Estimates for ideal, clean interfaces

surrogate r²SCAN+rVV10 run on Fd-3m LaRh2(100) on Fm-3m LaN(100) (remark: this method failed a lab check: work of separation) finished: interface separation energy = 2.33 J m⁻²
surrogate r²SCAN+rVV10 run on hexagonal Zr₃Al₃C₅ (0001)/rhombohedral ZnGeO₃ (0001) interface (remark: this method failed a lab check: work of separation) finished: interface separation energy = 1.76 J m⁻²
surrogate r²SCAN+rVV10 run on Cmce Ga(111) on Fm-3m Al(100) finished: interface separation energy = 1.66 J m⁻²
surrogate r²SCAN+rVV10 run on orthorhombic La₄O₄Se₃ (100)/trigonal La₂O₃ (0001) interface finished: interface separation energy = 0.68 J m⁻²
surrogate r²SCAN+rVV10 run on tetragonal Zr₃Te (110)/orthorhombic Pd₃Te₂ (010) interface finished: interface separation energy = 3.75 J m⁻²
surrogate r²SCAN+rVV10 run on trigonal Se (101̄0)/tetragonal CuGaS₂ (101) interface finished: interface separation energy = 0.45 J m⁻²
surrogate r²SCAN+rVV10 run on R3m InSe(0001) on R-3m RbLuSe2(0001) finished: interface separation energy = 0.27 J m⁻²
surrogate r²SCAN+rVV10 run on Fm-3m LaH2(110) on P6/mmm ZrB2(10-11) finished: interface separation energy = 1.47 J m⁻²
surrogate r²SCAN+rVV10 run on R-3m HgIn(10-14) on P-3m1 Ti2O(01-11) finished: interface separation energy = 2 J m⁻²
surrogate r²SCAN+rVV10 run on Pt(111) on SrVO3(110) (cubic perovskite structure) (remark: this method has passed no lab check, and failed one on pairs that react) finished: work of interfacial separation per unit area = 1.3 J m⁻²
surrogate r²SCAN+rVV10 run on cubic ScPt₃ (111)/rock-salt CdO (100) interface (remark: this method failed a lab check: work of separation) finished: interface separation energy = 1.86 J m⁻²
surrogate r²SCAN+rVV10 run on orthorhombic Ru₂Si (010)/rhombohedral RbHoSe₂ (101̄4) interface (remark: this method failed a lab check: work of separation) finished: interface separation energy = 1.25 J m⁻²
surrogate r²SCAN+rVV10 run on B2 TbMg (100)/monoclinic NbTe₂ (101̄) interface finished: interface separation energy = 2.15 J m⁻²
surrogate r²SCAN+rVV10 run on monoclinic Ga₂Se₃ (010)/cubic SrN₂O₆ (110) interface finished: interface separation energy = 0.36 J m⁻²
surrogate r²SCAN+rVV10 run on Fm-3m DyH2(111) on Pnma GeS(100) (remark: this method failed a lab check: work of separation) finished: interface separation energy = 0.98 J m⁻²
surrogate r²SCAN+rVV10 run on cubic ScPt₃ (100)/cubic ZrN (100) interface finished: interface separation energy = 3.21 J m⁻²
surrogate r²SCAN+rVV10 run on cubic RbGeI₃ (110)/cubic GaSb (110) interface finished: interface separation energy = 0.27 J m⁻²
surrogate r²SCAN+rVV10 run on Pm-3m VTc(100) on P42/mmc PtS(001) (remark: this method failed a lab check: work of separation) finished: interface separation energy = 4.37 J m⁻²
surrogate r²SCAN+rVV10 run on rutile IrO₂ (110)/stannite Cu₂CdGeTe₄ (001) interface (remark: this method failed a lab check: work of separation) finished: interface separation energy = 1.07 J m⁻²
surrogate r²SCAN+rVV10 run on hexagonal YCu₅ (0001)/hcp Tl (0001) interface finished: interface separation energy = 1.75 J m⁻²
surrogate r²SCAN+rVV10 run on P-62m Pd2Si(10-10) on I4/mcm Zr2Ni(101) finished: interface separation energy = 3.91 J m⁻²
surrogate r²SCAN+rVV10 run on cubic TiRu (110)/cubic MgPd (111) interface finished: interface separation energy = 3.38 J m⁻²
surrogate r²SCAN+rVV10 run on Ti(0001) on SiC(10−10) (4H structure) (remark: this method failed its lab check) finished: work of interfacial separation per unit area = 4.33 J m⁻²
surrogate r²SCAN+rVV10 run on cubic Fe₃O₄ (110)/hexagonal MnBi (101̄0) interface finished: interface separation energy = 1.26 J m⁻²